ML-r²SCAN and r²SCAN+rVV10 gives hexagonal CuH18Au2N6Cl3 (P63mc, #186) a static k value of 6.01. ML-HSE06+D3 predicts that trigonal Al2As2FBr (P3m1, #156) has a ΔEf of -1.18 eV per atom. ML-r²SCAN with HSE06 band edges gives Ge(110) contacted by HfC (remark: this method failed a lab check) an electron barrier height of 0.47 eV. ML-DFT (r2SCAN) predicts that the tetragonal Sc2PoO2(101) surface (I4/mmm, #139) has a work function Φ of 3.74 eV.